compound & space group & case & method & remark & result \\
\hline
Ba$_2$GaGeN & P2$_1$/m & substitutional La impurity at the Ba site, growth conditions giving the lowest defect formation energy & ML-r2SCAN+rVV10 with HSE06 band edges & further charges may be stable & midgap formation energy -0.07 eV \\
amorphous Hf-As-Se (34 at.% As and 12 at.% Se, balance Hf) & - & - & ML-r2SCAN with HSE06's shift & a learned potential made the glass; this method failed a lab check & estimated Tauc band gap 2.60 eV \\
amorphous germanium hafnium titanium calcium oxide (Ge$_{0.4}$Hf$_{0.24}$Ti$_{0.21}$Ca$_{0.15}$O$_{1.85}$) & - & - & ML-r2SCAN+rVV10 & a learned potential made the glass & elastic modulus 90 GPa \\
Ca$_3$MgCu & P2$_1$/m & - & ML-r²SCAN & - & incompressibility 25.4 GPa \\